# Approximate values from a learned model for possibly hypothetical materials (not first-principles results)

When the Ac-Pd-Ni compound AcPdNi2 [Pmmn, No. 59] is calculated with ML-r²SCAN, the intraband plasma frequency is 3.2 eV.
When the Ba3MgNb2O9(01-11)/Ca3BiN(110) heterojunction is calculated with ML-r²SCAN+rVV10 with HSE06 band edges, the valence-band edge of the film above that of the substrate is -4.2 eV.
When the ThGe(100)/CaAgP(10-10) interface is calculated with ML-r²SCAN+rVV10 with HSE06 band edges (remark: this method failed a lab check), the barrier height ΦBn is 0.1 eV.
We ran ML-r²SCAN+rVV10 on a Ra(110)/LaOF(100) junction, coincidence cell 2 (remark: this method failed a lab check) and found that its work of separation W_sep is 0.7 J/m².
When the La-Cu-Zn-Al compound LaCuZn2Al [F-43m, No. 216] is calculated with ML-r²SCAN, the incompressibility is 81 GPa.
When glassy Al2O3–BaO–HfO2 (68.1 mol% Al2O3, 18.5 mol% BaO, 13.4 mol% HfO2) is calculated with ML-r²SCAN with HSE06's shift (remark: a learned potential made the glass; this method failed a lab check), the predicted Tauc-plot optical bandgap is 5.8 eV.
When the (101) surface of LiPb2B5O10 [P21/m] (from the bulk band edges) is calculated with ML-r²SCAN, the E_vac − E_VBM is 6.3 eV.
We ran an ML model of a dielectric-dependent hybrid+SOC on Sr0.5Pb0.5SnO3/CaZr0.75Ti0.25O3 on Sr0.5Pb0.5SnO3(001) (remark: this method failed a lab check) and found that its valence-band edge of the first layer above that of the second layer is 0.8 eV.
When amorphous Si46Mg40Y14 oxynitride with 20% N is calculated with ML-r²SCAN+rVV10 (remark: a learned potential made the glass), the formation energy is -2.7 eV/atom.
When the Tl(0001)–layered boron nitride-type BN(0001) interface is calculated with ML-r²SCAN+rVV10 with HSE06 band edges, the barrier height ΦBn is 2.3 eV.
When the CoSi(111)/AlInP2(100) [zincblende (110)] interface is calculated with ML-r²SCAN+rVV10 with HSE06 band edges (remark: this method failed a lab check), the barrier height ΦBn is 1.1 eV.
We ran ML-r²SCAN+rVV10 on Y30NiAs9SeS22 [P2/m, No. 10] and found that its predicted electronic band gap is 0.0 eV.
When CoPt/a-ZrO2 is calculated with ML-r²SCAN (remark: a learned potential made the glass; this method failed a lab check), the effective workfunction Φ_eff is 4.8 eV.
When Ag3SiSe4 [I-42m] is calculated with ML-r²SCAN, the direction-averaged coefficient of linear thermal expansion (CLTE) at 300 K is 9 ppm/°C.
We ran an ML model of a learned potential on glassy Ge0.56Sc0.44O1.17N0.41 and found that its mass density ρm is 4.0 g/cm³.
We ran ML-r²SCAN on CaMg2Ag [Cmcm] and found that its incompressibility is 40 GPa.
We ran ML-r²SCAN on the Gd-Co-Zn compound Gd2Co3Zn14 [R-3m, No. 166] and found that its formation energy is -0.2 eV/atom.
When RbNpInSeS4 [Cmcm, No. 63] is calculated with ML-r²SCAN+rVV10, the valence-band hole effective mass is 1.9 m₀.
We ran ML-r²SCAN on the Sr-Hg-Rh-Fe compound SrHgRhFe2 [Amm2, No. 38] and found that its intraband plasma frequency is 2.8 eV.
We ran ML-r²SCAN+rVV10 on Pm-3m HoMg(110) on P42/mnm RuO2(110) (remark: this method failed a lab check) and found that its work of separation W_sep is 5.4 J/m².
When a HgCdTe2(001) [zincblende (100)]/RbHgF3(100) junction is calculated with ML-r²SCAN+rVV10 (remark: this method failed a lab check), the work of separation W_sep is 0.9 J/m².
When glassy Al16Si53N5H26 (at.%, ρ = 1.908 g/cm³) is calculated with ML-r²SCAN+rVV10 (remark: a learned potential made the glass), the elastic modulus is 71 GPa.
When Mn5Te8 [P4/nmm] is calculated with ML-r²SCAN+rVV10, the modulus of elasticity in shear is 15 GPa.
We ran ML-r²SCAN on mercury titanium oxide (HgTi2O5) [Cmcm, No. 63] (remark: without LO-TO splitting) and found that its highest Γ-point phonon frequency is 836 cm^-1.